Predictions of a model fitted to DFT for real and hypothetical materials (not calculations).

Crystal, Theory, Remark, Formation energy per atom (E_form) [eV per atom]
amorphous B52Bi34Al14 oxide, ML-r²SCAN+rVV10, a learned potential made the glass, -2.20
glassy Se61Te34Ge5, ML-r²SCAN+rVV10, a learned potential made the glass, 0.06
glassy B0.19C0.33N0.23H0.25 (2.396 g/cm3), ML-r²SCAN+rVV10, a learned potential made the glass, -0.19
amorphous Ti32Hf30Zr28Ta10 oxide, ML-r²SCAN+rVV10, a learned potential made the glass, -3.50